Estimates for ideal, clean interfaces

FeNi3(100) on triclinic HfZrO4(001) [baddeleyite (001)] / estimated r²SCAN+rVV10 (remark: this method failed a lab check: work of separation) / work of separation 2.41 J/m²
Cu2SnTe3(101) on hexagonal Si3N4(0001) / estimated r²SCAN+rVV10 (remark: this method failed a lab check: work of separation) / work of separation 1.31 J/m²
Fm-3m Ni(111) on Pnma Ni2Ge(100) / estimated r²SCAN+rVV10 / work of separation 3.39 J/m²
film of NiAl(110) on N-terminated antiperovskite-structured Ti3AlN(001) / estimated r²SCAN+rVV10 (remark: this method has passed no lab check, and failed one on pairs that react) / work of separation 2.69 J/m²
Nb3Al2C(100) on CaO(100) / estimated r²SCAN+rVV10 (remark: this method failed a lab check: work of separation) / work of separation 1.41 J/m²
Pd(110) on TaAs(101) / estimated r²SCAN+rVV10 / work of separation 3.52 J/m²
Zn(0001) on ZnO2H2(001) / estimated r²SCAN+rVV10 (remark: this method failed a lab check: work of separation) / work of separation 0.81 J/m²
Ta2B(101) on trigonal Si3N4(10-10) / estimated r²SCAN+rVV10 (remark: this method failed a lab check: work of separation) / work of separation 3.94 J/m²
film of Cu(111) on Co-terminated FeSi-structured CoSi(111) / estimated r²SCAN+rVV10 (remark: this method has passed no lab check, and failed one on pairs that react) / work of separation 2.92 J/m²
PtSb(10-10) on ZnGeAs2(101) / estimated r²SCAN+rVV10 (remark: this method failed a lab check: work of separation) / work of separation 0.66 J/m²
BaMoO3(100) on Si(100) / estimated r²SCAN+rVV10 (remark: this method failed a lab check: work of separation) / work of separation 2.7 J/m²
Bi2Ru2O7(100) on NaF(100) / estimated r²SCAN+rVV10 (remark: this method failed a lab check: work of separation) / work of separation 0.56 J/m²